## La6SbFe2Se3 (#12)
ML-r2SCAN+rVV10 results
CIELAB lightness L*: 65.1